Surrogate-model predictions for possibly hypothetical materials

[ML-DD-RSH-CAM] Cs2ZnSnTe4 (I-42m), Te vacancy (remark: further charges may be stable): trap level Et − Ev (1+/0) = 0.7 eV
[ML-HSE06+SOC] junction between In0.5Al0.1875Ga0.3125As and AlxGa1−xSb (x = 0.6875), strained to InP0.8125Sb0.1875 (110) (remark: this method failed a lab check): band offset CBM(Al0.6875Ga0.3125Sb) − CBM(In0.5Al0.1875Ga0.3125As) = 1.0 eV
[ML-r2SCAN+rVV10 with HSE06 band edges] TiAl(101) deposited on orthorhombic perovskite-structured LaScO3(010): n-type SBH = 2.1 eV
[ML-r2SCAN+U] rhombohedral NaVO3 (R3c, #161), (11-20) surface, from the bulk band edges: IP = 7.7 eV